* glassy Se89Sn11: ML-r2SCAN with HSE06's shift (remark: a learned potential made the glass; this method failed a lab check) estimated optical band gap (Tauc) 1.35 eV
* amorphous Si98Ba2 oxynitride with 77% N: ML-r2SCAN with HSE06's shift (remark: a learned potential made the glass; this method failed a lab check) estimated optical band gap (Tauc) 4.73 eV
* glassy Nb0.68Ge0.32O1.22N0.75: ML-r2SCAN with HSE06's shift (remark: a learned potential made the glass; this method failed a lab check) estimated optical band gap (Tauc) 3.11 eV
* glassy S37Ge32Te17Se14: ML-r2SCAN with HSE06's shift (remark: a learned potential made the glass; this method failed a lab check) estimated optical band gap (Tauc) 1.27 eV
* amorphous Sn80Ni20 oxide: ML-r2SCAN with HSE06's shift (remark: a learned potential made the glass; this method failed a lab check) estimated optical band gap (Tauc) 2.23 eV
* amorphous Sb19Ge12Te65S4: ML-r2SCAN with HSE06's shift (remark: a learned potential made the glass; this method failed a lab check) estimated optical band gap (Tauc) 0.59 eV
* glassy Te47Se45As8: ML-r2SCAN with HSE06's shift (remark: a learned potential made the glass; this method failed a lab check) estimated optical band gap (Tauc) 0.74 eV
* glassy HfO2-Ta2O5-Nb2O5 (molar ratio 63.9:27.2:8.8): ML-r2SCAN with HSE06's shift (remark: a learned potential made the glass; this method failed a lab check) estimated optical band gap (Tauc) 4.54 eV
* glassy Te53S24Ge23: ML-r2SCAN with HSE06's shift (remark: a learned potential made the glass; this method failed a lab check) estimated optical band gap (Tauc) 0.80 eV
* glassy La2O3-Nb2O5-TiO2 (molar ratio 58.2:23.6:18.2): ML-r2SCAN with HSE06's shift (remark: a learned potential made the glass; this method failed a lab check) estimated optical band gap (Tauc) 4.65 eV
* glassy La2O3-B2O3-SrO-Ta2O5 (molar ratio 34.2:17.5:33.3:15): ML-r2SCAN with HSE06's shift (remark: a learned potential made the glass; this method failed a lab check) estimated optical band gap (Tauc) 5.28 eV
* glassy As45Sb40Se15: ML-r2SCAN with HSE06's shift (remark: a learned potential made the glass; this method failed a lab check) estimated optical band gap (Tauc) 0.41 eV
* glassy HfO2-TiO2-GeO2-BaO (molar ratio 53:24:15:8): ML-r2SCAN with HSE06's shift (remark: a learned potential made the glass; this method failed a lab check) estimated optical band gap (Tauc) 4.46 eV
* amorphous Ba69Bi31 oxide: ML-r2SCAN with HSE06's shift (remark: a learned potential made the glass; this method failed a lab check) estimated optical band gap (Tauc) 3.16 eV
* glassy Sb52Se26Bi22: ML-r2SCAN with HSE06's shift (remark: a learned potential made the glass; this method failed a lab check) estimated optical band gap (Tauc) 0.42 eV
* glassy P0.89Hf0.11O1.27N0.78: ML-r2SCAN with HSE06's shift (remark: a learned potential made the glass; this method failed a lab check) estimated optical band gap (Tauc) 4.81 eV
* glassy SiO2-HfO2 (37 mol% HfO2, balance SiO2): ML-r2SCAN with HSE06's shift (remark: a learned potential made the glass; this method failed a lab check) estimated optical band gap (Tauc) 6.17 eV
* glassy Ti53Si47: ML-r2SCAN with HSE06's shift (remark: a learned potential made the glass; this method failed a lab check) estimated optical band gap (Tauc) 2.94 eV
* amorphous Ti61Lu39 oxide: ML-r2SCAN with HSE06's shift (remark: a learned potential made the glass; this method failed a lab check) estimated optical band gap (Tauc) 4.24 eV
* amorphous Ga10In7Se83: ML-r2SCAN with HSE06's shift (remark: a learned potential made the glass; this method failed a lab check) estimated optical band gap (Tauc) 1.30 eV
* glassy ZnO-GeO2-WO3 (molar ratio 73:14:13): ML-r2SCAN with HSE06's shift (remark: a learned potential made the glass; this method failed a lab check) estimated optical band gap (Tauc) 3.46 eV
* amorphous Mo70Zn21Ge5Nb4 oxide: ML-r2SCAN with HSE06's shift (remark: a learned potential made the glass; this method failed a lab check) estimated optical band gap (Tauc) 4.05 eV
* glassy Te73Ga22Pb5: ML-r2SCAN with HSE06's shift (remark: a learned potential made the glass; this method failed a lab check) estimated optical band gap (Tauc) 0.67 eV
* glassy TeO2-Nb2O5-Al2O3 (molar ratio 78:19.5:2.4): ML-r2SCAN with HSE06's shift (remark: a learned potential made the glass; this method failed a lab check) estimated optical band gap (Tauc) 3.63 eV